# Output of a DFT surrogate for possibly hypothetical materials

When Sb(0001) on HfSiO4(100) (zircon structure) is calculated with ML-r²SCAN+rVV10 with HSE06 band edges, the n-type barrier height is 2.7 eV.
We ran ML-r2SCAN on CuScOSe [P4/nmm] and found that its effective mass of holes is 0.8 m0.
When a substitutional niobium impurity at the cadmium site (Nb_{Cd}) in MgCd3S4 [P-43m] is calculated with ML-r²SCAN+rVV10 with HSE06 band edges (remark: further charges may be stable), the (1+/0) thermodynamic transition level above the valence band edge is 2.3 eV.
We ran ML-r²SCAN+rVV10 on La5As2O12 [Pm] and found that its B_0 is 110 GPa.
When Zr4Be2Bi6SeS [P4mm] is calculated with ML-r2SCAN, the B_0 is 64 GPa.
When Fm-3m NbN(100) on I4/mmm PbF4(001), fit 2 is calculated with ML-r²SCAN+rVV10 with HSE06 band edges (remark: this method failed a lab check), the n-type barrier height is 0.0 eV.
We ran ML-r²SCAN+rVV10 with HSE06 band edges on a film of C15 MgCu2(110) on rhombohedral NaInS2(10-14) (remark: this method failed a lab check) and found that its n-type barrier height is 0.3 eV.
We ran ML-r²SCAN with HSE06's shift on Si-Al-O-N glass (cation ratio Si:Al = 84:16, N/(N+O) = 0.63) (remark: a learned potential made the glass; this method failed a lab check) and found that its estimated Tauc gap energy E_T is 5.0 eV.